Surrogate-model predictions

Compound & Functional & Remark & Interfacial work of separation [J/m²] \\
\hline
Ac(111) [Fm-3m] with a Ti4O5(100) [I4/m] overlayer & surrogate r2SCAN+rVV10 & - & 1.93 \\
Pm-3m TmAu(110) on F-43m ScNiSb(110) & surrogate r2SCAN+rVV10 & this method failed a lab check: work of separation & 2.3 \\